amorphous Al45Ti40Ta15 oxide / ML-r²SCAN+rVV10 (remark: a learned potential made the glass) / mean bond length: 1.89 Å
amorphous Ge23.3Al12O64.7 / ML-r²SCAN+rVV10 (remark: a learned potential made the glass) / mean bond length: 1.77 Å